ML estimates

When a Cd vacancy in Cd2SSe7Si3 in Cm is calculated with ML-HSE (remark: further charges may be stable), the transition level above valence band (0/-1) is 0.92 eV.
We ran ML-HSE on a Na vacancy in H8NNaO6P2Te2 in P-1 (remark: further charges may be stable) and found that its transition level above valence band (0/-1) is 0.76 eV.
When F substituting for As in As2CaMg2 in P-3m1 is calculated with ML-HSE (remark: further charges may be stable), the transition level above valence band (0/-1) is 2.04 eV.
We ran ML-r2SCAN with HSE06 band edges on interstitial Si in Cu2S3Si in Cmc21 (remark: further charges may be stable) and found that its transition level above valence band (0/-1) is 1.36 eV.